Machine-learning estimates, not calculations

TiSi2(001) (Cmcm)/hexagonal TaSi2(0001) / ML-estimated r²SCAN+rVV10 / work of separation: 3.32 J/m²
α-Al(100)/hexagonal Ti2InN(10-10) / ML-estimated r²SCAN+rVV10 / work of separation: 1.59 J/m²
cubic ErSb(100)/tetragonal CdZnTe2(112) [zincblende (110)] / ML-estimated r²SCAN+rVV10 (remark: this method failed a lab check: work of separation) / work of separation: 0.51 J/m²
cubic CoAl(111)/face-centered cubic Ac(111) / ML-estimated r²SCAN+rVV10 / work of separation: 3.75 J/m²
hexagonal Nb2GaC(0001)/cubic V3Ge(110) / ML-estimated r²SCAN+rVV10 / work of separation: 4.62 J/m²
orthorhombic V3B4(001)/NaCl-type NdTe(100) / ML-estimated r²SCAN+rVV10 / work of separation: 2.23 J/m²
β-Co(111)/rhombohedral Sb2Te3(0001) / ML-estimated r²SCAN+rVV10 (remark: this method failed a lab check: work of separation) / work of separation: 1.37 J/m²
interface between NiAl(110) and BeO(11−20) / ML-estimated r²SCAN+rVV10 (remark: this method failed a lab check: a work of adhesion's change between two substrates) / work of separation: 0.5 J/m²
P-6m2 WC(10-10) on R-3 Ba2BiSbO6(10-14) / ML-estimated r²SCAN+rVV10 (remark: this method failed a lab check: work of separation) / work of separation: 1.57 J/m²
rhombohedral KSmS2(10-14)/cubic CsF(100) / ML-estimated r²SCAN+rVV10 / work of separation: 0.59 J/m²
tetragonal TaP(101)/cubic Sc3InN(100) / ML-estimated r²SCAN+rVV10 / work of separation: 3.15 J/m²
cubic HoTl(100)/α-Th(100) / ML-estimated r²SCAN+rVV10 / work of separation: 2.33 J/m²